Crystal & Space group & System & Method & Remark & Result \\
\hline
Sc (0001) on top of ZrO$_{2}$ (210) (polar orthorhombic hafnia structure) & - & - & ML-r2SCAN+rVV10 & this method failed a lab check & work of separation 2.27 J/m² \\
hexagonal Ba$_{3}$AsN(10$\bar{1}$0) & P6$_{3}$/mmc, #194 & - & ML-r2SCAN+rVV10 & - & ionization potential 3.00 eV \\
Ca3Se2O9 & P63/mmc & - & ML-HSE06 & - & estimated band gap 3.68 eV \\
monoclinic InP$_{5}$ & P2$_{1}$/m, #11 & - & ML-r2SCAN & - & plasma frequency 0.72 eV \\
Co2AlSi2 & Imm2 & (132) surface & ML-PBEsol & - & work function 4.87 eV \\
P6/mmm ThNi2(0001) on P63mc ZnO(11-20) & - & - & ML-r2SCAN+rVV10 with HSE06 band edges & this method failed a lab check & electron barrier -0.03 eV \\
GaRhS3 & Pnma & - & ML-DD-RSH-CAM with spin-orbit coupling & - & estimated band gap 2.71 eV \\
Immm CsS (010) on F$\bar{4}$3m AlAs (110) & - & - & ML-r2SCAN+rVV10 with HSE06 band edges & - & valence offset (film less substrate) -0.35 eV \\
orthorhombic CH$_{10}$AlFN$_{2}$O$_{6}$P$_{2}$(100) & Cmcm, #63 & from the bulk band edges & ML-HSE06 & - & ionization potential 7.88 eV \\
β-Al0.75In0.25GaO3/β-Al0.5In0.5GaO3 on β-Al0.5Ga1.5O3(010) & - & - & an ML model of a dielectric-dependent hybrid with spin–orbit coupling & this method failed a lab check & hole barrier from the first layer into the second -0.21 eV \\
bilayer V3Te4 & - & - & ML-r2SCAN+rVV10 & this method failed a lab check & work of separation 0.350 J/m² \\
hexagonal Gd$_{2}$MgO$_{4}$ & P6$_{3}$/mmc, #194 & - & ML-r2SCAN & - & hole mass 2.44 m_e \\
Al(001) on BaO(110) (rock salt structure) & - & - & ML-r2SCAN+rVV10 with HSE06 band edges & - & electron barrier 0.09 eV \\
orthorhombic VP$_{2}$O$_{7}$ & Pbca, #61 & - & ML-r2SCAN+U & - & shear modulus 42.6 GPa \\
tetragonal V$_{2}$Co$_{3}$Zn & P4/mmm, #123 & paired V-on-Zn and Zn-on-V antisites, charge: 0 & ML-r2SCAN & - & energy to exchange two nearby atoms 0.36 eV \\
monoclinic In$_{2}$Si$_{2}$O$_{7}$ & C2/m, #12 & silicon vacancy & ML-r2SCAN with HSE06 band edges & further charges may be stable & transition level above valence band (+1/0) 2.27 eV \\
tetragonal Zn$_{3}$BiPd$_{4}$Pt$_{8}$(001) & I4mm, #107 & - & ML-r2SCAN & - & work function 4.36 eV \\
SiGe (001)/Zr$_{5}$Si$_{3}$ interface & - & - & ML-r2SCAN with HSE06 band edges & this method failed a lab check & electron barrier 0.50 eV \\
Ni$_{89}$W$_{5}$B$_{6}$ amorphous alloy & - & - & ML-r2SCAN & a learned potential made the glass; the modulus is about 15% above a fully relaxed glass's & Young's modulus 132 GPa \\
tetragonal LiZn$_{2}$GaS$_{4}$ & I$\bar{4}$2m, #121 & gallium vacancy & ML-HSE06 & further charges may be stable & transition level above valence band (+1/0) 1.23 eV \\
Tb5PaS5 & C2/m & - & ML-HSE06 & 4f levels left out & estimated band gap 0.00 eV \\
Be4Sb2O9 & P63/m & - & ML-HSE06 & - & electronic permittivity 3.20 \\
monoclinic NbAu$_{2}$Al$_{3}$(11$\bar{1}$) & C2/m, #12 & - & an ML model of the study of adsorption in HSE06+D4 (starting from r2SCAN+rVV10's structures) & - & adsorption energy of CO by HSE06+D4 -1.77 eV \\
hexagonal K$_{4}$Au$_{6}$Se$_{5}$ & P$\bar{6}$2c, #190 & - & ML-HSE06 & - & estimated band gap 2.21 eV \\
GaN covered by amorphous TaO$_{2.14}$B$_{0.24}$ & - & - & ML-r2SCAN with hybrid band edges & a learned potential made the glass; this method failed a lab check & electron barrier 1.26 eV \\
Mg (0001) on top of La$_{2}$O$_{3}$ (0001) (A-type sesquioxide structure) & - & - & ML-r2SCAN+rVV10 & this method failed a lab check & work of separation 0.72 J/m² \\
triclinic VSeSBr$_{2}$ & P$\bar{1}$, #2 & - & ML-r2SCAN+rVV10 & - & estimated band gap 1.29 eV \\
Pt2ThS4 & I41/a & neutral Th vacancy, Th-rich & ML-r2SCAN+rVV10 & - & defect formation energy 9.20 eV \\
L21 Fe$_{2}$CrAl(110) & - & - & ML-RPBE & - & adsorption energy of OOH by RPBE 2.63 eV \\
orthorhombic Cs$_{2}$AgAlP$_{2}$ & Ibam, #72 & - & ML-r2SCAN+rVV10 & - & bulk modulus 30.8 GPa \\
Ba2NbN3 & C2/c & (110) surface & ML-r2SCAN & - & ionization potential 2.50 eV \\
monoclinic Zn$_{10}$PtSO$_{11}$ & C2/c, #15 & - & ML-r2SCAN & - & estimated band gap 1.03 eV \\